Note: every value here is a machine-learned estimate of the named method's result; none was calculated or measured. Some random noise has been added.

For an extra Cl atom between lattice sites as a nearest neighbour of a single H interstitial in cuprite Cu2O, the binding energy (separated minus paired, all defects neutral) at the ML-estimated HSE06 level of theory is 2.81 eV.
The ML-estimated HSE06 prediction for the binding energy (drop in energy from two distant neutral defects to one neutral pair) of the nearest-neighbour configuration of Sn on the Sr sublattice and one C atom in place of a host O atom in tetragonal SrTiO3 is 3.0 eV.
In this work, the neutral-pair binding energy for one Co atom in place of a host Mo atom paired with the Se-on-S substitution at nearest-neighbour distance in monolayer MoS2 at the ML-estimated HSE06 level is about 0.8 eV.
The ML-estimated HSE06 number for the defect-pair binding energy of an interstitial Cr atom directly beside Ti at an interstitial site in SnO2 (remark: all defects neutral) is about 0.84 eV.
ML-estimated HSE06 | the first-neighbour pair formed by substitutional Se on the C site and Re on the Si sublattice in SiC (P63mc) | binding energy (cost of moving the two defects far apart, all species neutral) | 2.6 eV
